Machine-learning estimates for known or invented materials (not simulated directly):

ML-r2SCAN run on largely disordered La3Ir/amorphous HfSiO4 (remark: a learned potential made the glass; this method failed a lab check) finished: effective work function of the metal on the dielectric = 3.63 eV
ML-r2SCAN run on Tl3Nb/amorphous HfO2, interfacial oxygen 2 nm⁻² (remark: a learned potential made the glass; this method failed a lab check) finished: effective work function of the metal on the dielectric = 4.29 eV
ML-r2SCAN run on Zr3Y/amorphous HfSiO4 (remark: a learned potential made the glass; this method failed a lab check) finished: effective work function of the metal on the dielectric = 3.75 eV
ML-r2SCAN run on Zn3Ru/amorphous HfO2 (remark: a learned potential made the glass; this method failed a lab check) finished: effective work function of the metal on the dielectric = 3.75 eV
ML-r2SCAN run on Al3Hf/amorphous ZrO2, interfacial oxygen 4.5 nm⁻² (remark: a learned potential made the glass; this method failed a lab check) finished: effective work function of the metal on the dielectric = 3.60 eV
ML-r2SCAN run on Be3Sb/amorphous ZrO2 (remark: a learned potential made the glass; this method failed a lab check) finished: effective work function of the metal on the dielectric = 3.62 eV
ML-r2SCAN run on GaCd/amorphous SiO2 (remark: a learned potential made the glass; this method failed a lab check) finished: effective work function of the metal on the dielectric = 3.95 eV
ML-r2SCAN run on Mg3Sn/amorphous HfO2, interfacial oxygen 7 nm⁻² (remark: a learned potential made the glass; this method failed a lab check) finished: effective work function of the metal on the dielectric = 3.49 eV
ML-r2SCAN run on crystalline Ti3Ir/amorphous ZrO2 (remark: a learned potential made the glass; this method failed a lab check) finished: effective work function of the metal on the dielectric = 3.65 eV
ML-r2SCAN run on crystalline TaWN2 on amorphous SiO2 (remark: a learned potential made the glass; this method failed a lab check) finished: effective work function of the metal on the dielectric = 4.77 eV
ML-r2SCAN run on Nb3Sn/amorphous Al2O3 (remark: a learned potential made the glass; this method failed a lab check) finished: effective work function of the metal on the dielectric = 4.13 eV
ML-r2SCAN run on crystalline CrScN2 on amorphous Al2O3 (remark: a learned potential made the glass; this method failed a lab check) finished: effective work function of the metal on the dielectric = 3.66 eV
ML-r2SCAN run on HfNi/amorphous HfO2, interfacial oxygen 7 nm⁻² (remark: a learned potential made the glass; this method failed a lab check) finished: effective work function of the metal on the dielectric = 3.75 eV
ML-r2SCAN run on RhW on amorphous HfO2 with 4.5 O/nm² between them (remark: a learned potential made the glass; this method failed a lab check) finished: effective work function of the metal on the dielectric = 4.74 eV
ML-r2SCAN run on AgMo/amorphous HfO2, interfacial oxygen 7 nm⁻² (remark: a learned potential made the glass; this method failed a lab check) finished: effective work function of the metal on the dielectric = 4.91 eV
ML-r2SCAN run on crystalline W3TaC4/amorphous ZrO2, interfacial oxygen 4.5 nm⁻² (remark: a learned potential made the glass; this method failed a lab check) finished: effective work function of the metal on the dielectric = 4.11 eV